Output of a DFT surrogate for materials that may not exist (not simulated directly).

Calculations on tetragonal BaSnTe$_{4}$Se$_{2}$ (P4$_{2}$mc) with ML-r2SCAN+rVV10 yield a formation enthalpy with spin-orbit coupling of -0.7 eV/atom.
With ML-r2SCAN, we obtain for Nb13Ir3 (Amm2) a formation enthalpy with spin-orbit coupling of -0.3 eV/atom.